Estimates, from a fitted model

For each compound: ML-estimated Debye temperature [kelvin]; ML-estimated Young's modulus [GPa]; ML-estimated melting temperature [K]; ML-estimated energy of formation [eV/at.]
YMgP is 420 126 1877 -1.08
Pt7Li3 is 270 176 1590 -0.37
Li(NiSe)2 is 240 56 1118 -0.56
Ca5Bi3 [Pnma] is 200 54 1575 -0.95
POsN3 is 520 302 1407 -0.12
Os2As is 330 270 2043 0.05
TeIrAl4Ge2 [P4/mmm] is 310 117 1382 -0.48
Co1.12Mn0.88CrGa is 420 201 1473 -0.20
Tm2AlPt2 is 230 133 1899 -1.20
GdFe3Ge2 is 360 168 1585 -0.41
BaSbO is 210 56 1457 -1.99
TmZnSi is 350 146 1661 -0.66
AlInPb3 [I4mm] is 120 35.4 508 -0.01
SrCa2As2 is 270 58 1715 -1.33
MnO6Sr2Te is 420 148 1864 -2.44
Ag0.24Cu0.06NbS2 is 290 95 1560 -1.10